Values estimated by a neural network for possibly hypothetical materials (not calculations)

C5H8IN3 (No. 18) / ML-r²SCAN+rVV10 shifted to the HSE06 gap / Δn (long-wavelength limit): 0.131
SnMgY2 (No. 166) / ML-DFT (r2SCAN) / TD: 261 K
BeAg2GeS4 (No. 121) / ML-DFT (r2SCAN) / minimum phonon thermal conductivity: 0.718 W/mK
ZnFeLaGe2 (No. 156) / ML-DFT (r2SCAN) / energy by which FM order is favored over the best competing order: -121 meV per magnetic atom
CaBa2Te3 (No. 164) / ML-r²SCAN+rVV10 / effective mass of electrons in the (001) plane: 0.37 m_0
C11H8N4 (P21/m) / ML-DFT (r2SCAN) / C33: 23 GPa
Ga4Np (No. 74) / ML-DFT (r2SCAN) / bulk/shear modulus ratio: 1.53
Sm3Sb5O12 (No. 217) / ML-DFT (r2SCAN) / average ħω_LO: 51.5 meV